Approximate values from a learned model for possibly hypothetical materials:

Si (Fd-3m), interstitial Ga, in the growth that favours it most; ML-r²SCAN with HSE06 band edges (remark: further charges may be stable); defect formation energy with E_F halfway between the VBM and CBM: 2.90 eV
Cu(111)–monolayer InSe interface; ML-r²SCAN+rVV10 with HSE06 band edges (remark: this method failed a lab check); barrier height Φ_Bn: 0.23 eV
Ba3Ra2Ti20O30 (C2, monoclinic), (201) face; ML-DFT-r2SCAN; E_surf: 1.11 J/m^2
ruthenium monosilicide (P213, cubic), As_Si defect; ML-r²SCAN with HSE06 band edges (remark: further charges may be stable); E(+1/0) - E_VBM: 0.68 eV
Mg2InAsSe2 (P63mc, hexagonal); ML-r²SCAN+rVV10; E_form: -1.02 eV/atom
Nb6V3O11 (P1, triclinic), (1-20) face, from the bulk band edges; ML-DFT-HSE06; E_vac − E_VBM: 3.70 eV
Ga2AsSb(110) contacted by MgCu2; ML-DFT-r2SCAN; interfacial energy per unit area (γ_int): 0.50 J/m^2
CaZr4Si2Pt2Pb (Fm-3m); ML-DFT-r2SCAN; plasma frequency: 2.33 eV